ML estimates for materials that may not exist

| compound | symmetry | method | result |
|---|---|---|---|
| Y2Al2Ga3Cu2Ni | Cmcm | ML-r2SCAN | intrinsic resistivity at 300 K 18 μΩ-cm |
| tetragonal Na2Fe2OTe2 | I4/mmm | ML-r2SCAN | me* 5 mₑ |